According to ML-r2SCAN with HSE06 band edges, N_{S} in Na2MgPuS4 (P2/m) (defect formation energy minimized over growth conditions) (remark: further charges may be stable) has a defect formation energy at the valence band maximum (q = +1) of 2.18 eV.

According to ML-r²SCAN, Nd3AlO6 (Cmc2_1) has a polaron binding energy for holes of 305 meV.